Machine-learning estimates, not calculations

Compound, Symmetry, Case, Method, Remark, Result
wurtzite GaN, "P6_3mc, no. 186", "diffusion of interstitial zirconium, q = +4", ML-estimated r2SCAN, -, migration barrier 1.69 eV
Y3Al5O12, Ia-3d, "vanadium migration by the interstitial mechanism, garnet, charge +3", surrogate r2SCAN, -, migration barrier 1.17 eV
monoclinic ZrO2, "P2_1/c, no. 14", pair made of beryllium incorporated on the zirconium sublattice and a sodium interstitial, ML-predicted HSE06, -, "pairing energy (Be_Zr^• + Na_i^• ⇌ (Be_Zr-Na_i)^••, positive means attraction) 0.89 eV"
baddeleyite-type HfO2, -, pair made of a vacancy on the hafnium sublattice and a nitrogen interstitial, estimated HSE06, -, "pairing energy (neutral defects, positive means attraction) 4.99 eV"
ordered Hf0.5Zr0.5O2, "Pc, no. 7", "pair made of arsenic incorporated on the zirconium sublattice and tellurium incorporated on the oxygen sublattice, ordered alloy phase", estimated HSE06, shallow levels aren't counted, E_c − ε(5+/7+) 4.95 eV
4H-SiC, P63mc, Al on C's site next to Sc on Si's site, ML-estimated HSE06, shallow levels aren't counted, E_c − ε(3+/4+) 3.07 eV
zircon-type ZrSiO4, -, pair made of lutetium incorporated on the zirconium sublattice and sodium incorporated on the silicon sublattice, surrogate HSE06, -, "pairing energy (Lu_Zr^× + Na_Si^•• ⇌ (Lu_Zr-Na_Si)^••, positive means attraction) 0.6 eV"
diamond-cubic C, "Fd-3m, no. 227", "diffusion of carbon-site scandium via carbon vacancies, q = -1", estimated r2SCAN, -, migration barrier 8.71 eV
zinc-blende ZnTe, "F-43m, no. 216", "diffusion of interstitial vanadium, q = +3", estimated r2SCAN, -, migration barrier 1.03 eV
α-quartz SiO2, -, pair made of copper incorporated on the silicon sublattice and tin incorporated on the silicon sublattice, ML-estimated HSE06, -, "pairing energy (E_F at midgap, positive means attraction) 0.33 eV"
β-Ga2O3, "C2/m, no. 12", pair made of magnesium incorporated on the gallium sublattice and sodium incorporated on the gallium sublattice, ML-HSE06, shallow levels aren't counted, ε(3-/2-) − E_v 2.08 eV
romarchite (SnO), -, pair made of scandium incorporated on the tin sublattice and scandium incorporated on the tin sublattice, ML-predicted HSE06, shallow levels aren't counted, E_c − ε(0/2+) 0.59 eV